Source of all values: a machine-learned model estimating the named method's output, not calculations or measurements. Some random noise has been added.

The surrogate HSE06 data give the pair dissociation energy (energy needed to split the neutral pair into isolated neutral defects) for one H atom in place of a host Te atom adjacent to a single Zn vacancy in ZnTe (F-43m) as about 1.47 eV.
The relaxed separation energy per unit area that surrogate r2SCAN assigns to Rh(111) on FeB-type TiSi(110) with 1.3e15 Cr atoms per square centimetre where the two meet (remark: not checked against measurements) is about 4.6 J/m2.
For a complex of one F atom in an interstitial position and interstitial Au at nearest-neighbour separation in MgO, the pairing energy (isolated neutral defects minus neutral pair, positive if bound) expected from surrogate HSE06 is about 2.97 eV.
If you need the pairing energy (isolated neutral defects minus neutral pair, positive if bound) for the Pd adatom paired with H on the Se sublattice at nearest-neighbour distance in monolayer MoSe2, surrogate HSE06 gives 2.1 eV.
Q: What is the surrogate HSE06 pairing energy (isolated neutral defects minus neutral pair, positive if bound) for silicon with a single Hf interstitial sitting right next to Br on a host lattice site? A: 2.1 eV.
Within the surrogate HSE06 approximation, the binding energy (drop in energy from two distant neutral defects to one neutral pair) for a defect pair in silicon with substitutional Se on the Si site next to the Mo_i defect takes the value 0.7 eV.
Based on surrogate HSE06, the pair binding strength (energy by which the neutral pair lies below its separate neutral constituents) for an empty O lattice site adjacent to the F interstitial in GeO2 (P42/mnm) is estimated at about 8.2 eV.
Next is Nb at a site normally held by Al paired with Mn on the Al sublattice at nearest-neighbour distance in zinc-blende AlAs, where surrogate HSE06 puts the binding energy (drop in energy from two distant neutral defects to one neutral pair) at 0.90 eV.
Surrogate r2SCAN best-site segregation energy (interface minus semiconductor interior) for a single Cu interstitial at an interface site in the ZrGe/SiGe(110) stack (remark: an idealized interface): about -1.9 eV.
Our surrogate HSE06 estimate of the defect-defect binding energy for Be at a site normally held by Si adjacent to O substituting for N in β-Si3N4 (remark: all defects neutral) is 5.0 eV.
Estimated defect-pair binding energy for the As_Ga substitutional defect and Si substituting for P side by side in GaP (F-43m) (remark: all defects neutral) (surrogate HSE06): 2.5 eV.
Q: What is the surrogate r2SCAN dopant segregation energy (positive if the dopant prefers the semiconductor interior to every interface site) for the Pt interstitial at the junction of W and Ge(111) (remark: an idealized interface)? A: -2.2 eV.
In this work, the interface segregation energy for Sc at an interstitial site at the SiGe(001) face beneath a layer of Sc5Si3 (remark: an idealized interface) at the surrogate r2SCAN level is about -2.1 eV.
